Learned estimates of DFT results for possibly hypothetical materials (not simulated directly):

[ML-r2SCAN, from the Fermi surface] Sc3Hf4N8 [R-3m]: average plasma frequency = 3.18 eV
[ML-RPBE] Ho2NiB10 [Pbam], (010) facet: energy of carbon adsorption with the revised Perdew–Burke–Ernzerhof (RPBE) functional = 1.98 eV
[ML-r2SCAN+rVV10 with HSE06 band edges] Fm-3m Cs2PbCl6(111)/Cmc2_1 Y3GaO6(110) junction: valence band offset ΔEv (positive if lower in Y3GaO6) = -1.40 eV
[ML-HSE06] Na2Cu2MgZnTe4 [Pm], antisite Te on the Na sublattice (remark: further charges may be stable): E(-/0) - E_VBM = 0.49 eV